All values below are estimates from a machine-learned model of what the named method would give, not calculations or measurements. Some random noise has been added.

Using ML-DFT-HSE06, we find that the binding energy (positive if they attract) (between neutral defects) for Pt(Y)–Au(i) in cubic Y2O3 (Ia-3, No. 206) is 2.8 eV.
What does ML-DFT-HSE06 give for the binding energy (positive if bound) for neutral pair from neutral constituents of the boron-fluorine pair (B$_\text{i}$–F$_\text{O}$) in HfSiO$_4$ (hafnium silicate) (I4$_1$/amd)? -0.7 eV.
For the Mg_Sc–Nb_Sc complex in cubic scandium oxide, we find the ML-DFT-HSE06 pair binding energy for neutral defects (isolated defects minus complex) to be 4.9 eV.
Estimated pair binding energy (neutral pair from neutral constituents, isolated defects minus complex) for the Hf-Sc pair (Hf_W–Sc_i) in 2H-WSe2 (ML-DFT-HSE06): 2.2 eV.
For the Wᵢ-V_O associate in cuprite (cuprous oxide), the ML-DFT-HSE06 binding energy (positive if bound) for neutral defects is about 1.1 eV.
The ML-DFT-HSE06 number for the pair binding energy (neutral charge states, negative if unbound) of a single antimony atom replacing Mo immediately neighbouring a single niobium atom replacing Mo in monolayer MoSe$_{2}$ is 0.8 eV.
Modelling Mn on Al's site next to interstitial Cu in zinc-blende AlAs (F-43m) with ML-DFT-HSE06, one finds that the E_b (positive = bound) for neutral pair from neutral constituents is 1.0 eV.
